Machine-learning estimates, not calculations

| Compound | Symmetry | System | Functional | Result |
|---|---|---|---|---|
| monoclinic HfO2 | P21/c | nearest-neighbour pair of the Mo_Hf substitutional defect and W on the Hf sublattice | estimated HSE06 | stabilization energy of the pair in Mo_Hf(-1) + W_Hf(-1) → Mo_Hf–W_Hf(-2) 0.02 eV |
| 4H-SiC | - | Be_i-Li_i complex | ML-HSE06 | association energy for Be_i(0) + Li_i(-1) → Be_i–Li_i(-1) 0.82 eV |